Machine-learning estimates, not calculations

{"formula": "film of tetragonal Ti3Ge (101) on hexagonal AlB2 (0001)", "xc": "estimated r2SCAN+rVV10", "work of separation (WoS) [J m-2]": 4.7}
{"formula": "film of Cu3Au-type NbIr3 (110) on trigonal Se (10-10)", "xc": "estimated r2SCAN+rVV10", "remark": "this method failed a lab check: work of separation", "work of separation (WoS) [J m-2]": 3.4}
{"formula": "film of cubic ScPt (110) on tetragonal ZnF2 (101)", "xc": "estimated r2SCAN+rVV10", "remark": "this method failed a lab check: work of separation", "work of separation (WoS) [J m-2]": 1.8}
{"formula": "Mo(110) on HfN(110) (rock salt structure)", "xc": "estimated r2SCAN+rVV10", "remark": "this method has passed no lab check, and failed one on pairs that react", "interfacial cleavage energy [J m-2]": 4.2}
{"formula": "film of cubic SrHg (110) on hexagonal ZrB2 (10-11)", "xc": "estimated r2SCAN+rVV10", "work of separation (WoS) [J m-2]": 1.8}
{"formula": "P-6m2 ZrTe(10-10) on I-42d CdSnAs2(110)", "xc": "estimated r2SCAN+rVV10", "remark": "this method failed a lab check: work of separation", "work of separation (WoS) [J m-2]": 0.3}
{"formula": "Pnma Ca2Sn(100) on P63mc GaN(10-10)", "xc": "estimated r2SCAN+rVV10", "work of separation (WoS) [J m-2]": 1.7}
{"formula": "film of tetragonal VNi3 (001) on cubic Mo3Ge (100)", "xc": "estimated r2SCAN+rVV10", "work of separation (WoS) [J m-2]": 5}
{"formula": "Os (0001) coating on Ti2N (111)", "xc": "estimated r2SCAN+rVV10", "remark": "this method has passed no lab check, and failed one on pairs that react", "interfacial cleavage energy [J m-2]": 4.2}
{"formula": "P43212 ZnP2(001) on P-421m BaS3(001)", "xc": "estimated r2SCAN+rVV10", "work of separation (WoS) [J m-2]": 0.7}
{"formula": "Fm-3m PmPo(100) on I4/mmm Ca4Bi2O(001)", "xc": "estimated r2SCAN+rVV10", "remark": "this method failed a lab check: work of separation", "work of separation (WoS) [J m-2]": 1.1}
{"formula": "film of monoclinic TaSb2 (10-1) on orthorhombic Al4CO4 (010)", "xc": "estimated r2SCAN+rVV10", "remark": "this method failed a lab check: work of separation", "work of separation (WoS) [J m-2]": 0.8}
{"formula": "film of face-centered cubic Au (100) on rhombohedral AgInO2 (01-12)", "xc": "estimated r2SCAN+rVV10", "remark": "this method failed a lab check: work of separation", "work of separation (WoS) [J m-2]": 1.3}
{"formula": "film of trigonal PtSe2 (0001) on cubic RuSi (100)", "xc": "estimated r2SCAN+rVV10", "remark": "this method failed a lab check: work of separation", "work of separation (WoS) [J m-2]": 1.3}
{"formula": "film of tetragonal PtS (101) on tetragonal MgF2 (100)", "xc": "estimated r2SCAN+rVV10", "work of separation (WoS) [J m-2]": 0.5}
{"formula": "film of β-DyH2 (111) on B3 AlSb (110)", "xc": "estimated r2SCAN+rVV10", "remark": "this method failed a lab check: work of separation", "work of separation (WoS) [J m-2]": 1.1}
{"formula": "film of cubic SrTl (100) on Co2Si-type Ni2Ge (100)", "xc": "estimated r2SCAN+rVV10", "work of separation (WoS) [J m-2]": 2}
{"formula": "film of cubic Ir (110) on cubic Ag2MoO4 (110)", "xc": "estimated r2SCAN+rVV10", "remark": "this method failed a lab check: work of separation", "work of separation (WoS) [J m-2]": 2.3}
{"formula": "P4/nmm HfSiS(001) on P6/mmm AlB2(0001)", "xc": "estimated r2SCAN+rVV10", "work of separation (WoS) [J m-2]": 0.8}
{"formula": "Fm-3m Pt(100) on F-43m AlAs(111)B", "xc": "estimated r2SCAN+rVV10", "remark": "this method failed a lab check: work of separation", "work of separation (WoS) [J m-2]": 3.4}